Estimates for ideal, clean interfaces

Q: What does ML-estimated r2SCAN+rVV10 give for P42/n Zr3Si(110) on C2/c Pd5B2(100)?
A: The work of separation is 4.16 J/m².

Q: What does ML-estimated r2SCAN+rVV10 give for hexagonal GaN (10-10)/Ba$_{4}$Sb$_{2}$O (001)?
A: The work of separation is 1.52 J/m².

Q: What does ML-estimated r2SCAN+rVV10 give for Ni$_{3}$P (110)/tetragonal BaTiO$_{3}$ (100) (remark: this method failed a lab check: work of separation)?
A: The work of separation is 1.28 J/m².

Q: What does ML-estimated r2SCAN+rVV10 give for Pnma Co2Si(001) on Pnma ScAlO3(100) (remark: this method failed a lab check: work of separation)?
A: The work of separation is 1.74 J/m².

Q: What does ML-estimated r2SCAN+rVV10 give for CuZn(110) on Ti-ended Ti2SnC(0001) (211 MAX structure) (remark: this method has passed no lab check, and failed one on pairs that react)?
A: The work of separation is 3.8 J/m².

Q: What does ML-estimated r2SCAN+rVV10 give for Pt$_{2}$Si (100)/YbHg (100)?
A: The work of separation is 3.36 J/m².

Task: estimate the ML-estimated r2SCAN+rVV10 result for F-43m YPtSb(110) on P63mc CdS(11-20).
Answer: work of separation 1.13 J/m²

Task: estimate the ML-estimated r2SCAN+rVV10 result for PtAs$_{2}$ (110)/BaZrO$_{3}$ (110).
Answer: work of separation 1.27 J/m²

Q: What does ML-estimated r2SCAN+rVV10 give for P-6m2 TaN(10-10) on P63mc KSnAs(10-10) (remark: this method failed a lab check: work of separation)?
A: The work of separation is 1 J/m².

Q: What does ML-estimated r2SCAN+rVV10 give for VIr$_{3}$ (100)/PtO$_{2}$ (100) (remark: this method failed a lab check: work of separation)?
A: The work of separation is 5.06 J/m².

Q: What does ML-estimated r2SCAN+rVV10 give for Co$_{2}$MnSi (211)/SrPd$_{2}$ (100)?
A: The work of separation is 2.77 J/m².

Task: estimate the ML-estimated r2SCAN+rVV10 result for Im-3m Fe(110) on P21/m In6S7(100) (remark: this method failed a lab check: work of separation).
Answer: work of separation 2.24 J/m²

Q: What does ML-estimated r2SCAN+rVV10 give for Pt (111)/Pt$_{3}$Si (110)?
A: The work of separation is 3.72 J/m².

Task: estimate the ML-estimated r2SCAN+rVV10 result for In (101) on a Nb$_{2}$O$_{5}$ (110) (B-type pentoxide structure) substrate (remark: this method failed a lab check: a work of adhesion's change between two substrates).
Answer: work of separation 0.8 J/m²

Task: estimate the ML-estimated r2SCAN+rVV10 result for Ni$_{2}$In$_{3}$ (01-11)/Li (100).
Answer: work of separation 1.82 J/m²

Q: What does ML-estimated r2SCAN+rVV10 give for Mg (0001)/Cu$_{2}$SnTe$_{3}$ (010)?
A: The work of separation is 0.81 J/m².

Q: What does ML-estimated r2SCAN+rVV10 give for ZrS (001)/CaSe (100) (remark: this method failed a lab check: work of separation)?
A: The work of separation is 0.43 J/m².

Q: What does ML-estimated r2SCAN+rVV10 give for P4/nmm InBi(102) on Fd-3m LaRu2(111)?
A: The work of separation is 2.17 J/m².

Q: What does ML-estimated r2SCAN+rVV10 give for TiSi (210)/RuGe (100) (remark: this method failed a lab check: work of separation)?
A: The work of separation is 3.4 J/m².

Q: What does ML-estimated r2SCAN+rVV10 give for Ccce AuSn4(010) on Pm-3n V3Si(100)?
A: The work of separation is 2.56 J/m².

Q: What does ML-estimated r2SCAN+rVV10 give for Mo$_{2}$C (111)/V$_{3}$Sb (100)?
A: The work of separation is 4.61 J/m².

Q: What does ML-estimated r2SCAN+rVV10 give for CuAu(101) on WB(110) (α-MoB structure) (remark: this method has passed no lab check, and failed one on pairs that react)?
A: The work of separation is 2.7 J/m².

Task: estimate the ML-estimated r2SCAN+rVV10 result for P63/mmc CuAlO2(11-20) on Cmc21 Zn2PN3(100).
Answer: work of separation 1.65 J/m²

Task: estimate the ML-estimated r2SCAN+rVV10 result for Al (001) on a C (0001) (graphite structure) substrate (remark: this method failed its lab check).
Answer: work of separation 0.33 J/m²

Q: What does ML-estimated r2SCAN+rVV10 give for P4/nmm CaHI(001) on I4/mcm KInTe2(211)?
A: The work of separation is 0.19 J/m².

Q: What does ML-estimated r2SCAN+rVV10 give for ThNi$_{2}$ (0001)/Hf$_{2}$Si (211)?
A: The work of separation is 4.65 J/m².

Q: What does ML-estimated r2SCAN+rVV10 give for TbZn (100)/NaI (100) (remark: this method failed a lab check: work of separation)?
A: The work of separation is 0.57 J/m².

Task: estimate the ML-estimated r2SCAN+rVV10 result for Pt (111)/SrN$_{2}$O$_{6}$ (111) (remark: this method failed a lab check: work of separation).
Answer: work of separation 0.46 J/m²

Task: estimate the ML-estimated r2SCAN+rVV10 result for PdGa (100)/Ta$_{2}$Si (101).
Answer: work of separation 3.15 J/m²

Task: estimate the ML-estimated r2SCAN+rVV10 result for Cmce CoGe2(110) on P63/mmc Hf2S(0001).
Answer: work of separation 4.13 J/m²

Task: estimate the ML-estimated r2SCAN+rVV10 result for BaZrO$_{3}$ (100)/FeSi (100).
Answer: work of separation 2.51 J/m²

Task: estimate the ML-estimated r2SCAN+rVV10 result for HfH$_{2}$ (101)/Bi$_{2}$MoO$_{6}$ (100) (remark: this method failed a lab check: work of separation).
Answer: work of separation 1.43 J/m²